Estimates, from a fitted model

# ML-estimated band gap [electron-volts]; ML-estimated thermal conductivity [W/(m K)]; ML-estimated Debye temperature [kelvin]; ML-estimated bulk modulus [GPa]; ML-estimated Hill shear modulus [GPa]
Pa3̄ Zn₄Sb₂F₃ = 1.42 10.8 250 64 24.4
Rb₂WSe₃.₂O₀.₈ = 2.01 0.68 127 14 6.8
MnW0.06S0.94O2 = 3.28 2.93 348 60 25.6
La₂SnO₅ = 4.32 3.28 380 120 54
Cd₃N₂ (cadmium nitride) = 0.41 6.5 279 110 41.5
Ga₃Ag₁₀Bi₃S₁₄ = 1.54 0.249 189 50 16.5
K₄Hf₂.₅₅Si₀.₄₅Se₁₄ = 1.97 0.80 171 23 12.0
I4̄ TlCuSiSe₄ = 1.29 0.78 190 36 16.6
La₃Tm₃Ga₄Se₁₅ = 1.57 0.71 232 59 26.9
KPSn = 1.06 2.49 257 33 18.5
C₇CsSeF₄ = 3.19 1.62 178 12 5.3
Ag₁.₉₂Na₀.₀₈SrSiS₄ = 2.18 0.58 234 53 19.2
Ba₃HoO₃P = 1.68 1.30 263 59 33.8
RbAsSe₆ = 1.79 0.61 152 14 7.9
MgSc₂Ag₂SnSe₇ = 1.23 0.66 216 54 21.9
AgHgSeBr = 2.04 0.321 108 23 7.4
NiBi₀.₅Y₀.₅O₃ = 1.74 3.92 433 160 71
K₃TbSi₀.₃₆C₁.₆₄O₇ = 5.58 1.20 346 50 23.6
SrBi₀.₇₅Sb₀.₂₅ClO₂ = 3.42 1.06 231 48 22.7
Ga₂Ag₂Bi₂S₃Cl₈ = 2.30 0.429 174 25 10.7
Nd₁₅B₈N₂₅ = 2.75 3.44 397 130 60
Ba1.5Sr1.5CoN2O = 1.02 1.22 251 62 27.3
Sb1.63Cu0.37S3 = 1.13 1.15 227 34 18.2
KTi₀.₉₃W₁.₀₇O₆ = 3.17 2.05 388 80 46.4
GaNiGeS₄ = 1.61 3.01 290 43 25.7
Eu₂.₄Ba₀.₆Bi₄S₉ = 1.04 0.73 211 46 25.1
Cu1.8Ni0.2O = 2.41 3.70 203 120 13.0
Mo₄AlTe₄Se₄ = 0.41 2.67 234 70 32.3
InAg₂Ge₂SbO₉ = 2.60 1.91 344 110 37.9
Ag₀.₄K₁.₆Nd₂Sn₃S₁₀ = 1.91 0.78 243 40 20.2
BiSCl0.52I0.48 = 1.67 0.69 150 27 13.5
Tl3.6Cs0.4MgSi2Se6 = 1.88 0.374 142 24 11.7